Q: What does ML-DD-RSH-CAM give for a nitrogen-for-tellurium substitution (N(Te)) in monoclinic NaZnInTe₃ in Cm, no. 8 (remark: further charges may be stable)?
A: The charge-state transition level (0/-) referenced to the VBM is 0.26 eV.

Task: estimate the ML-r2SCAN+rVV10 result for a-Ta₂O₅-TeO₂-Ga₂O₃ (molar ratio 37.3:59.2:3.5) (remark: a learned potential made the glass).
Answer: elastic modulus 69 GPa